Surrogate-model predictions

Crystal, Space group, System, Method, Remark, Result
HfZrO4, Pc, "Li on Zr's site next to a vacancy of Hf, an ordered alloy", ML-HSE06 hybrid DFT, shallow levels aren't counted, E_CBM - E(5−/7−) 3.01 eV
beta-Ga2O3, -, Zn_Ga–F_i complex, surrogate HSE06 hybrid DFT, shallow levels aren't counted, E_CBM - E(0/−) 2.85 eV
monoclinic HfO2, -, F_O–La_Hf complex, ML-estimated HSE06 hybrid DFT, shallow levels aren't counted, E_CBM - E(2+/+) 5.49 eV